Machine-learning estimates, not calculations

Calculations on V3Ge(110) (Pm-3n) on top of Al(100) (Fm-3m) with estimated r²SCAN+rVV10 yield an interfacial work of separation of 3.8 J/m².